K3SmP2S8 [P21, No. 4] | ML-r2SCAN and r2SCAN+rVV10 | optical reflectivity at photon energies below Eg 0.114
YbAuIn2 [Cmcm, No. 63] | ML-r²SCAN | single-crystal elastic constant C66 26.1 GPa
ZnGa2CuNi2Pd2 [P4/mmm, No. 123] | ML-r²SCAN | single-crystal elastic constant C11 228 GPa
Sr4Hf5Mg5ZrIn3 [P6/mmm] | ML-r²SCAN | compressional wave velocity 3.83 km s⁻¹
GaMoTi6 [Pmm2, No. 25] | ML-r²SCAN | single-crystal elastic constant C11 199 GPa
Mg12AlO20 [I23, No. 197] | ML-r²SCAN | ε2 at 1 eV excluding the intraband (Drude) term 2.03
Ti3CoO [Cmcm, No. 63] | ML-r²SCAN | localized surface plasmon resonance quality factor −ε1/ε2 at 633 nm 0.02
Li2InGaS4 [I-4, No. 82] | ML-r2SCAN+rVV10 | average volume per atom 21.0 A^3/atom
CScPt2As2 [P63/mmc] | ML-r²SCAN | average volume per atom 15.8 A^3/atom
Sm2NiRuO6 [P21/c, No. 14] | ML-r2SCAN+U | single-crystal elastic constant C33 272 GPa
V3MoIr [Cmcm, No. 63] | ML-r²SCAN | mean sound speed 3.72 km s⁻¹
Ni2W5O15 [Pc] | ML-r2SCAN+U | electron DOS effective mass 3.5 m₀